Machine-learning estimates, not calculations

| Crystal | Method | Remark | W$_{sep}$ [J/m^2] |
|---|---|---|---|
| cubic BP (100) covered by half-Heusler TmNiSb (100) | ML-r2SCAN+rVV10 | - | 2.84 |
| Ibam Ba2ZnBi2(010) on P3121 GeO2(10-11) | ML-r2SCAN+rVV10 | - | 1.32 |
| SrIn2O4(001) [Pnma]/K2PtCl4(001) [P4/mmm] interface | ML-r2SCAN+rVV10 | - | 0.62 |
| Ibam Ti6Ge5(010) on P4/nmm SnO(001) | ML-r2SCAN+rVV10 | this method failed a lab check: work of separation | 0.92 |
| cubic LaCd (111) covered by hexagonal La$_{10}$Si$_{8}$O$_{3}$ (10$\bar{1}$0) | ML-r2SCAN+rVV10 | - | 1.74 |
| cubic PbS (111) covered by orthorhombic Ru$_{5}$Si$_{3}$ (010) | ML-r2SCAN+rVV10 | this method failed a lab check: work of separation | 1.44 |
| CsCl-type ThTe (110) covered by tetragonal TiAl$_{3}$ (112) | ML-r2SCAN+rVV10 | - | 1.98 |
| Al(111) on W-ended WC(0001) (tungsten carbide structure) | ML-r2SCAN+rVV10 | this method has passed no lab check, and failed one on pairs that react | 4.39 |
| Im-3m Li(110) on P4mm BaTiO3(110) | ML-r2SCAN+rVV10 | this method failed a lab check: work of separation | 1.61 |
| Pm-3m SrHg(110) on F-43m GaP(110) | ML-r2SCAN+rVV10 | this method failed a lab check: work of separation | 1.56 |
| α-Th (111) covered by orthorhombic BaAg$_{2}$ (011) | ML-r2SCAN+rVV10 | - | 1.39 |
| tetragonal CuGaSe$_{2}$ (110) covered by cubic RuSi (110) | ML-r2SCAN+rVV10 | - | 1.34 |